Crystal & Symmetry & Functional & ε$_{2}$ at 633 nm \\
\hline
Ba2CoZn & Amm2 & ML-r²SCAN & 14.7 \\
CrCo$_{3}$ & Pm-3m, no. 221 & ML-r²SCAN & 45.2 \\
SrNi$_{2}$Ga$_{6}$ & Immm, no. 71 & ML-r²SCAN & 20.9 \\
TaSnRhPt & Pmmm, no. 47 & ML-r²SCAN & 23.5 \\